Values estimated by a neural network

When Tl3ThSn2S6 [C2/m, no. 12] is calculated with ML-r2SCAN+rVV10, the hole mass is 0.5 m_e.
We ran ML-r2SCAN+U+rVV10 on CsNa2SrUTi3Cl14 [P-1, no. 2] and found that its hole mass is 18 m_e.